Estimates, from a fitted model

ML-estimated elastic stiffness c_12 [gigapascals]:
CdH₂, 25
Co₀.₄Rh₀.₆N₀.₉₇, 190
CoH2, 90
F, 3.6
Ti₀.₉Au₀.₁, 80
Mo₃Sb₆.₂₃Te₀.₇₇, 75
LiPrGe₃, 44
LaPS₄, 29
GeC, 110
Ge₀.₉₄Si₀.₀₆O₂, 39
Pr₁₅Hf₂Mn₄Sn₉, 31
Na₃Sn, 15
Te₀.₉₄Se₀.₀₆, 9
rhombohedral CoO₉Cl₃ (R-3), 16
PrVF₈, 23
CoH₀.₃F₂.₇, 51
Ba₈ZrTe₂Br₁₂O₁₀, 23
Fe₀.₉₂Ni₀.₀₈, 130
Dy₁.₉B₀.₁Ir₂O₇, 150
K₂CuBr₄, 9
Mn₃.₀₇Sb₀.₉₃, 39
ordered Cs₀.₅K₀.₅Cl, 7.9
MgCrNi₂, 100
CrAlCu₂, 110
AsInS₄, 3.7
RhB3, 150
Tm₂S₁₇, 8
Ta0.25W0.75, 190
PrHf₃PS₁₀, 29
CdFe₂, 80
YCo₂B₂C, 140
Y₁.₇₈Sr₀.₂₂CuO₄, 100